BaSb2As (C2), neutral Ba vacancy, Ba-rich | ML-r2SCAN+rVV10 | formation energy: 4.39 eV
GaSiAsO₅ (R3) | ML-r2SCAN+rVV10 | electron effective mass: 1.63 m_e
AlSb₀.₈₁₂₅As₀.₁₈₇₅/Ga₀.₂₅In₀.₇₅P interface (substrate: InP(001)) | ML-HSE06 + SOC (remark: this method failed a lab check) | hole barrier from the first layer into the second: 0.67 eV
Sn₂Mg₂Ba (P4/nmm) | ML-r2SCAN | resistivity at 300 K: 30.2 μΩ cm
NaGaBr4 (P-42c) | ML-HSE06 | electronic permittivity: 2.98
TiCaSr₃Si₃O₁₂ (P2₁/c) | ML-r2SCAN | bulk modulus: 96 GPa
Ba₃TeSe₂ (P3̄m1) | ML-HSE06 | electronic permittivity: 4.91
PdSO₄ (palladium(II) sulfate) (C2/c), V_{O} | ML-DD-RSH-CAM (remark: further charges may be stable) | transition level above valence band (0/-1): 3.82 eV
amorphous Sb56P13S19Te12 | ML-r2SCAN+rVV10 (remark: a learned potential made the glass) | density: 5.26 g/cm³
SnV₃N₃ (C2/m) | ML-HSE06 | predicted band gap: 0.00 eV
PdNiF₄(100) surface (Pmn2₁) | ML-r2SCAN+U+rVV10 | surface energy: 0.89 J/m2
Pm-3m NiAl(110) on F-43m NbFeSb(110) | ML-r2SCAN+rVV10 (remark: this method failed a lab check) | work of separation: 3.24 J/m²
Pb₂Cs₂Ge₂O₇ (P3̄m1) | ML-r2SCAN | electron effective mass: 0.65 m_e
Pd₃Zn(110) surface (Pm3̄m) | ML-RPBE | adsorption energy of C by RPBE: 2.32 eV
Pd₁₃Te₂ (C2/m) | ML-r2SCAN | plasma frequency: 3.20 eV
Ta₄Nb₃SnGe₃Os₄ (P4̄3m), neutral V_{Ta}, in the tantalum-rich limit | ML-r2SCAN | formation energy: 2.29 eV